Surrogate-model predictions

{"compound": "NaTaO3(001)/RuAl(110) interface", "method": "estimated r²SCAN+rVV10", "remark": "this method failed a lab check: a work of adhesion's change between two substrates", "work of separation [J/m²]": 1.4}
{"compound": "cubic ZnSe(110) with a L10 NbIr(110) overlayer", "method": "estimated r²SCAN+rVV10", "remark": "this method failed a lab check: work of separation", "work of separation [J/m²]": 2}
{"compound": "tetragonal BaTiO3(110) with a rhombohedral MoB2(10-14) overlayer", "method": "estimated r²SCAN+rVV10", "remark": "this method failed a lab check: work of separation", "work of separation [J/m²]": 1.4}
{"compound": "FeB-type ZrGe(110) with a hexagonal VB2(10-11) overlayer", "method": "estimated r²SCAN+rVV10", "work of separation [J/m²]": 2.3}